Estimated by a model fitted to DFT

Task: estimate the ML-estimated r2SCAN+rVV10 result for Fd-3m TiW(111) [bcc (111)] on Fm-3m Pb(111).
Answer: work of separation 2.43 J/m^2

Q: What does ML-estimated r2SCAN+rVV10 give for MoB2(01-12) deposited on TiSe2(0001)?
A: The work of separation is 1.4 J/m^2.

Q: What does ML-estimated r2SCAN+rVV10 give for ZrC(100) deposited on TaS3(10-2)?
A: The work of separation is 1.02 J/m^2.

Q: What does ML-estimated r2SCAN+rVV10 give for Mo2C(101) deposited on PdTe(0001)?
A: The work of separation is 3.08 J/m^2.

Task: estimate the ML-estimated r2SCAN+rVV10 result for Pnma NdRhO3(100) on Fd-3m Si(110).
Answer: work of separation 3.26 J/m^2

Q: What does ML-estimated r2SCAN+rVV10 give for Zr(0001) on SiO2(100) (rutile structure) (remark: this method failed a lab check: a work of adhesion's change between two substrates)?
A: The work of separation is 1.51 J/m^2.

Task: estimate the ML-estimated r2SCAN+rVV10 result for LaZn5(10-10) deposited on Ca3WO6(010) (remark: this method failed a lab check: work of separation).
Answer: work of separation 1.81 J/m^2

Q: What does ML-estimated r2SCAN+rVV10 give for Rh2P(111) deposited on Y2Si2O7(110) (remark: this method failed a lab check: work of separation)?
A: The work of separation is 0.98 J/m^2.

Q: What does ML-estimated r2SCAN+rVV10 give for Cu(110) deposited on PtTe2(0001)?
A: The work of separation is 1.51 J/m^2.

Q: What does ML-estimated r2SCAN+rVV10 give for B13C2(01-12) deposited on FeCo(110)?
A: The work of separation is 4 J/m^2.

Task: estimate the ML-estimated r2SCAN+rVV10 result for Cu3Sn(100) deposited on Er(10-10).
Answer: work of separation 2.77 J/m^2

Q: What does ML-estimated r2SCAN+rVV10 give for Fm-3m NbN(100) on Pm-3m YZn(110)?
A: The work of separation is 2.25 J/m^2.

Task: estimate the ML-estimated r2SCAN+rVV10 result for MoP2(010) deposited on MgI2(01-11) (remark: this method failed a lab check: work of separation).
Answer: work of separation 0.28 J/m^2

Task: estimate the ML-estimated r2SCAN+rVV10 result for Y2C(0001) deposited on Ta2C(01-11).
Answer: work of separation 2.63 J/m^2

Task: estimate the ML-estimated r2SCAN+rVV10 result for TiIr3(100) deposited on HfGe2(001).
Answer: work of separation 4.42 J/m^2

Q: What does ML-estimated r2SCAN+rVV10 give for BeTe(110) deposited on Bi2Te3(0001)?
A: The work of separation is 0.21 J/m^2.

Q: What does ML-estimated r2SCAN+rVV10 give for TiN(100) deposited on NdGa2(0001)?
A: The work of separation is 1.69 J/m^2.

Q: What does ML-estimated r2SCAN+rVV10 give for Mo3B2(100) deposited on Ca(110)?
A: The work of separation is 2.35 J/m^2.

Task: estimate the ML-estimated r2SCAN+rVV10 result for TiAl(101) on NaTaO3(120) (orthorhombic perovskite structure) (remark: this method failed a lab check: a work of adhesion's change between two substrates).
Answer: work of separation 1.63 J/m^2

Task: estimate the ML-estimated r2SCAN+rVV10 result for ScB2(0001) deposited on TaB2(10-11).
Answer: work of separation 3.97 J/m^2

Task: estimate the ML-estimated r2SCAN+rVV10 result for Pd5B2(100) deposited on NaNO3(10-11) (remark: this method failed a lab check: work of separation).
Answer: work of separation 0.63 J/m^2

Q: What does ML-estimated r2SCAN+rVV10 give for TiTe2(0001) deposited on ScAl3(111)?
A: The work of separation is 0.87 J/m^2.

Task: estimate the ML-estimated r2SCAN+rVV10 result for R-3c LaAlO3(10-14) on R3m GeTe(11-20).
Answer: work of separation 0.78 J/m^2

Q: What does ML-estimated r2SCAN+rVV10 give for V3Sb(111) deposited on Tl(0001)?
A: The work of separation is 2 J/m^2.